Machine-learning estimates, not calculations

Crystal; Functional; Remark; W_sep [J/m^2]
film of monoclinic CuAl (001) on tetragonal V3B2 (110); surrogate r²SCAN+rVV10; -; 4.08
film of orthorhombic BaPd (010) on orthorhombic LaCrO3 (100); surrogate r²SCAN+rVV10; this method failed a lab check: work of separation; 1.14